# Surrogate-model predictions for possibly hypothetical materials

We ran ML-GW (G0W0@r2SCAN) on BiSbTe2Se (No. 160) and found that its predicted E_gap is 0.6 eV.

When Sn2Mg2As3P (No. 5) is calculated with ML-G0W0 with spin-orbit coupling, the predicted E_gap is 1.6 eV.

We ran ML-hybrid DFT (HSE06) on MnFe3CuO7 (Cmcm) and found that its predicted E_gap is 1.9 eV.

When Ti3Mg6Ca4Si2S20 (No. 65) is calculated with ML-DD-r2SCANH, the predicted E_gap is 2.5 eV.

We ran ML-PBE0 on NbLaNa2O2N2H2 (No. 12) and found that its predicted E_gap is 4.1 eV.

When Pd2Ru8Fe2Ti5Si3 (No. 139) is calculated with ML-hybrid DFT (HSE06), the predicted E_gap is 0.0 eV.

When Hg2Cr2BeB2O12 (No. 15) is calculated with ML-hybrid DFT (HSE06), the predicted E_gap is 3.3 eV.

When MoInMgF6 (No. 74) is calculated with ML-GW (G0W0@r2SCAN), the predicted E_gap is 4.8 eV.

We ran ML-hybrid DFT (HSE06) on TlRb5Se4 (No. 59) and found that its predicted E_gap is 2.2 eV.

We ran ML-hybrid DFT (HSE06) on LuBa2O5 (No. 1) and found that its predicted E_gap is 2.6 eV.

We ran ML-hybrid DFT (HSE06) on C5H12BaCl2O11P2 (No. 12) and found that its predicted E_gap is 5.8 eV.

We ran ML-hybrid DFT (HSE06) on AgSc(SO4)2 (P-4) and found that its predicted E_gap is 5.1 eV.

We ran an ML model of an optimally tuned hybrid with spin-orbit coupling on ErYb2BaI3 (No. 152) (remark: 4f levels left out) and found that its predicted E_gap is 1.1 eV.

We ran ML-hybrid DFT (HSE06) on Pt2V4AlO12 (No. 160) and found that its predicted E_gap is 1.2 eV.

When SnPaNaRb4Te4Se4 (No. 8) is calculated with ML-hybrid DFT (HSE06), the predicted E_gap is 1.5 eV.

We ran ML-hybrid DFT (HSE06) on HfDy4Ge2O12 (No. 12) (remark: 4f levels left out) and found that its predicted E_gap is 5.7 eV.

We ran ML-hybrid DFT (HSE06) on sodium hexafluoroaluminate (No. 166) and found that its predicted E_gap is 9.2 eV.

When RhIn24As7Se48 (No. 1) is calculated with ML-hybrid DFT (HSE06), the predicted E_gap is 1.3 eV.

When InCu2Ba6 (No. 71) is calculated with ML-hybrid DFT (HSE06), the predicted E_gap is 0.0 eV.

When PuCaNa2O4 (No. 10) is calculated with ML-hybrid DFT (HSE06), the predicted E_gap is 3.1 eV.

When TaRhNi2 (No. 123) is calculated with ML-hybrid DFT (HSE06), the predicted E_gap is 0.0 eV.

We ran ML-hybrid DFT (HSE06) on sodium yttrium oxide (No. 62) and found that its predicted E_gap is 5.5 eV.

We ran ML-hybrid DFT (HSE06) on TaCoCuS4 (No. 74) and found that its predicted E_gap is 0.0 eV.

We ran ML-hybrid DFT (HSE06) on K2Nd(NO3)5·2H2O (No. 43) (remark: 4f levels left out) and found that its predicted E_gap is 5.5 eV.